Na3SrFe2(VO4)3 (C2/c)
functional: ML-HSE06, on the structure from r2SCAN+U
high-frequency dielectric constant: 3.7

CsCaFe4O7 (Cc)
functional: ML-HSE06
high-frequency dielectric constant: 3.9

CaYCuSe2S (Cmcm)
functional: ML-r2SCAN
electronic contribution to the dielectric constant from r2SCAN: 7.0

BaTaNbO6 (R3)
functional: ML-r2SCAN and HSE06
high-frequency dielectric constant: 3.8

LiTl3Mo2O8 (P6_3mc)
functional: ML-HSE06
high-frequency dielectric constant: 3.8

SnZnS4 (P2_1/c)
functional: ML-HSEsol
high-frequency dielectric constant: 7.2

C2H5RbAs3O3PS2 (P-1)
functional: ML-HSE06
high-frequency dielectric constant: 3.5

Gd8Lu7CrO24 (P-1)
functional: ML-HSE06
high-frequency dielectric constant: 4.0